Machine-learning estimates, not calculations

Pn-3m Cu2O(111) on Cmcm NaAlF4(010) / ML-r²SCAN+rVV10 / interfacial work of separation 0.42 J m-2
Im-3m Fe (110)/Cmce P (010) / ML-r²SCAN+rVV10 (remark: this method failed a lab check: work of separation) / interfacial work of separation 3 J m-2
Im-3m Cs (110)/P-62m NaO (10-10) / ML-r²SCAN+rVV10 (remark: this method failed a lab check: work of separation) / interfacial work of separation 0.6 J m-2
Pm-3m YZn(111) on P4/mmm TaRu(110) / ML-r²SCAN+rVV10 / interfacial work of separation 3.42 J m-2
Pnma Pd3B(110) on P2/c MgWO4(010) / ML-r²SCAN+rVV10 (remark: this method failed a lab check: work of separation) / interfacial work of separation 0.98 J m-2
I4/mmm ZrH2 (101)/R-3m RbTmO2 (0001) / ML-r²SCAN+rVV10 (remark: this method failed a lab check: work of separation) / interfacial work of separation 0.26 J m-2
C2/c BiO2 (111)/I4/mmm Cs2HgO2 (101) / ML-r²SCAN+rVV10 / interfacial work of separation 0.49 J m-2
Pb (111) in contact with Ti-terminated Ti2SC (0001) (211 MAX type) / ML-r²SCAN+rVV10 (remark: this method has passed no lab check, and failed one on pairs that react) / interfacial work of separation 2.6 J m-2
Pm-3m PrMg (110)/Fm-3m CdF2 (111) / ML-r²SCAN+rVV10 (remark: this method failed a lab check: work of separation) / interfacial work of separation 2.31 J m-2
P6_3/mmc C (0001)/P-3m1 PdTe2 (0001) / ML-r²SCAN+rVV10 / interfacial work of separation 0.32 J m-2
R-3c Ga2O3 (0001)/P-3m1 MgBr2 (0001) / ML-r²SCAN+rVV10 / interfacial work of separation 0.28 J m-2
I-4 Ti3Ge(110) on Fm-3m Al(111) / ML-r²SCAN+rVV10 / interfacial work of separation 2.74 J m-2